A fitted model's guesses for known or invented materials (not calculations).

Y₅Si₃ [P6₃/mcm] by ML-r²SCAN => plasma frequency 1.67 eV